Estimates, from a fitted model

# ML-estimated bandgap [eV]; ML-estimated melting temperature T_m [K]; ML-estimated total thermal conductivity [W m⁻¹ K⁻¹]
Na2Sn2Hg2.4Ba0.6S8 is 2.48 945 0.55
Cs₂Ag₂Sb₂Se₅ (P1̄) is 1.70 843 0.35
NaDy₅MgO₉ is 5.45 2175 1.7
Mo0.04Cr0.96AgO2 (R-3m) is 2.59 1884 4.0
CsYCoTe₃ is 0.78 1311 0.9
Gd₀.₉₅Y₀.₀₅N is 1.34 2555 6.0
BaGaAuO₃F₂ is 2.64 1231 2.2
KMnC₃N₂.₉₄O₀.₀₆ (P2₁/c) is 2.91 733 2.8
Ga₀.₈₉C₀.₁₁N is 3.47 1904 14
Sm₃CoAlS₇ is 1.57 1624 1.2
AgSe₂I₆ is 1.24 480 0.49
Bi₂Te₀.₆₂Se₂.₃₈ is 0.27 952 1.0
Sb2Se1.7S1.3 is 1.32 828 1.0
Al₀.₃₁In₀.₆₉As is 1.10 1279 6.5
Sn0.99In0.01S is 1.10 1112 1.4
Zn₀.₈Mn₀.₂S is 3.47 1638 5.2
EuSnAsS₄ is 1.84 1054 1.0
Na₃Hg₂WAgO₅ is 2.63 884 0.9
AlNO₂ is 3.58 1145 10
K₀.₂₅Na₀.₇₅Cu₃Ta₃O₈F₆ is 3.06 1397 1.9
LuKSe₂ is 3.28 1741 3.0
La3Mg2Sb3O14 is 4.32 1970 2.8
Li₀.₉Ge₀.₀₁₅Mg₀.₀₃₅NbO₃ is 3.82 1490 3.4
NdTlTe₂ is 0.96 1428 1.0